Properties predicted by machine learning for possibly hypothetical materials.

AcAsS3 (Aem2); ML-DFT-r2SCAN; ΔH_f: -1.34 eV atom⁻¹
InCrNb2O8 (Imm2); ML-DFT-HSE06; ΔH_f: -2.43 eV atom⁻¹
CuGaGeP3 (P1); ML-r2SCAN+rVV10; ΔH_f: -0.20 eV atom⁻¹
Pd4AuGa (Cmmm); ML-DFT-r2SCAN; ΔH_f: -0.35 eV atom⁻¹
Mg2CdZnS4 (Pmn2_1); ML-r2SCAN+rVV10; ΔH_f: -1.27 eV atom⁻¹
Li4Mg3Pt2O11 (I41/amd); ML-DFT-HSE06; ΔH_f: -1.55 eV atom⁻¹
ScHfNi2 (Fm-3m); ML-DFT-r2SCAN; ΔH_f: -0.43 eV atom⁻¹
CsErPdS3 (Cmcm); ML-DFT-r2SCAN; ΔH_f: -1.54 eV atom⁻¹